# Output of a DFT surrogate (not simulated directly)

ML-r²SCAN+U run on Nb3EuCaO8 (Cm, No. 8) finished: formation energy = -3.1 eV per atom
ML-r²SCAN run on YbMg3ScSi3Ag4 (P-1) finished: formation energy = -0.3 eV per atom
ML-r²SCAN run on Au3AlLiO6 (P1, No. 1) finished: formation energy = -1.1 eV per atom
ML-r²SCAN run on Al16Ni3Sc4 (P4/mmm, No. 123) finished: formation energy = -0.5 eV per atom